Rough figures, taken from calculations and perturbed at random

Task: estimate the approximate HSE06 hybrid DFT result for a defect pair of a N dopant on an O site and a N dopant on an O site in indium gallium zinc oxide (P2/m, #10) (ordered arrangement of the alloy atoms).
Answer: (+/−) CTL below the CBM 0.81 eV

Task: estimate the approximate HSE06 hybrid DFT result for a defect pair of a Ti dopant on a Si site and a P dopant on a C site in 4H-carborundum (remark: at or just beyond a band edge in HSE06).
Answer: (0/−) CTL below the CBM -0.31 eV

Q: What does approximate HSE06 hybrid DFT give for a defect pair of an Al vacancy and a Be dopant on an Al site in wurtzite aluminium nitride (remark: Be_Al–v_Al can rearrange into a lower defect)?
A: The (0/−) CTL below the CBM is 4.14 eV.

Q: What does approximate HSE06 hybrid DFT give for C on Al's site next to Cl on O's site in α-Al2O3 (R-3c) (remark: C_Al–Cl_O(-3) has rearranged away from the named sites; C_Al–Cl_O(-4) can rearrange into a lower defect; C_Al–Cl_O(-4) has rearranged away from the named sites; C_Al–Cl_O(-4) may not be converged; C_Al–Cl_O can rearrange into a lower defect)?
A: The (3−/4−) CTL below the CBM is 1.88 eV.

Q: What does approximate HSE06 hybrid DFT give for Ge on In's site next to Zn on In's site in bixbyite In2O3 (Ia-3)?
A: The (+/0) CTL below the CBM is 2.22 eV.

Task: estimate the approximate HSE06 hybrid DFT result for a defect pair of interstitial N and interstitial N in baddeleyite-type hafnium dioxide (remark: the host may rearrange around N_i–N_i(-4); N_i–N_i(-4) may not be converged; N_i–N_i(-6) can rearrange into a lower defect; N_i–N_i(-6) is lower with its parts further apart; the host may rearrange around N_i–N_i(-6); N_i–N_i(-6) may not be converged).
Answer: (4−/6−) CTL below the CBM 0.44 eV

Task: estimate the approximate HSE06 hybrid DFT result for a defect pair of interstitial H and a Li dopant on a Ga site in alpha-gallium(III) nitride.
Answer: (0/−) CTL below the CBM 2.37 eV

Q: What does approximate HSE06 hybrid DFT give for interstitial O next to interstitial O in hexagonal La2O3 (P-3m1)?
A: The (2+/0) CTL below the CBM is 4.53 eV.

Q: What does approximate HSE06 hybrid DFT give for a defect pair of the O self-interstitial and interstitial H in alpha-quartz silicon dioxide (P3221, #154)?
A: The (0/−) CTL below the CBM is 4.85 eV.